Estimated by a model fitted to DFT

cubic Mg2Ge(110)/stannite Cu2CdSnTe4(001); ML-estimated r²SCAN+rVV10; work of separation per unit area: 0.8 J m-2
cubic Ba2MgWO6(100)/cubic C(100); ML-estimated r²SCAN+rVV10; work of separation per unit area: 3.05 J m-2